Machine-learning estimates, not calculations

ScPt3 (111)/TiSe2 (0001) by ML-predicted r2SCAN+rVV10 -> interfacial work of separation 1.36 J m⁻²
I4/m Ba2CaWO6(112) on I-42d CuAlSe2(101) by ML-predicted r2SCAN+rVV10 -> interfacial work of separation 0.97 J m⁻²
Pt6Si5 (001)/BaF2 (110) by ML-predicted r2SCAN+rVV10 (remark: this method failed a lab check: work of separation) -> interfacial work of separation 0.79 J m⁻²
LaRh (010)/Zr5Si3 (10-10) by ML-predicted r2SCAN+rVV10 -> interfacial work of separation 2.42 J m⁻²
Cmc21 WP2(010) on Immm Rb2PtS2(001) by ML-predicted r2SCAN+rVV10 (remark: this method failed a lab check: work of separation) -> interfacial work of separation 0.53 J m⁻²
P42/mnm MoO2(100) on Pm-3n Nb3Au(111) by ML-predicted r2SCAN+rVV10 -> interfacial work of separation 3.16 J m⁻²
hexagonal Co (10-11)/TiRe (100) by ML-predicted r2SCAN+rVV10 -> interfacial work of separation 4.83 J m⁻²
NdCd (100)/Ti2AlN (10-10) by ML-predicted r2SCAN+rVV10 -> interfacial work of separation 1.94 J m⁻²
CuAu (101)/thortveitite-structured Sc2Si2O7 (110) stack by ML-predicted r2SCAN+rVV10 (remark: this method failed a lab check: a work of adhesion's change between two substrates) -> interfacial work of separation 0.66 J m⁻²
NdS (100)/Nb2C (011) by ML-predicted r2SCAN+rVV10 -> interfacial work of separation 1.73 J m⁻²
Mo (111)/tetragonal YSi2 (101) by ML-predicted r2SCAN+rVV10 -> interfacial work of separation 4.3 J m⁻²
Pm-3m MgPd(110) on Fm-3m Ag(111) by ML-predicted r2SCAN+rVV10 -> interfacial work of separation 2.33 J m⁻²
hexagonal CdS (0001)A/ZnGeO3 (0001) by ML-predicted r2SCAN+rVV10 -> interfacial work of separation 0.63 J m⁻²
CaF2 (111)/BeO2H2 (001) by ML-predicted r2SCAN+rVV10 -> interfacial work of separation 0.38 J m⁻²
TaB (010)/RbAgO (110) by ML-predicted r2SCAN+rVV10 (remark: this method failed a lab check: work of separation) -> interfacial work of separation 2.42 J m⁻²
Sc (0001)/sinoite-structured Si2N2O (010) stack by ML-predicted r2SCAN+rVV10 (remark: this method failed its lab check) -> interfacial work of separation 3.27 J m⁻²
WN (0001)/hexagonal YSi2 (10-11) by ML-predicted r2SCAN+rVV10 -> interfacial work of separation 4.04 J m⁻²
body-centered cubic W (110)/Ga2AsP (001) [zincblende (100)] by ML-predicted r2SCAN+rVV10 (remark: this method failed a lab check: work of separation) -> interfacial work of separation 2.79 J m⁻²
Nb5N6 (0001)/Zr2Ni (110) by ML-predicted r2SCAN+rVV10 -> interfacial work of separation 5 J m⁻²
ZrB12 (100)/BaSnF6 (10-10) by ML-predicted r2SCAN+rVV10 (remark: this method failed a lab check: work of separation) -> interfacial work of separation 0.82 J m⁻²
LaMg3 (111)/WSe2 (0001) by ML-predicted r2SCAN+rVV10 (remark: this method failed a lab check: work of separation) -> interfacial work of separation 0.89 J m⁻²
NbPd3 (112)/PrH2 (110) by ML-predicted r2SCAN+rVV10 -> interfacial work of separation 2.27 J m⁻²
Al (001)/MnP-structured PtSi (111) stack by ML-predicted r2SCAN+rVV10 (remark: this method has passed no lab check, and failed one on pairs that react) -> interfacial work of separation 2.57 J m⁻²
Cu (111)/RbIO3 (11-20) by ML-predicted r2SCAN+rVV10 (remark: this method failed a lab check: work of separation) -> interfacial work of separation 0.79 J m⁻²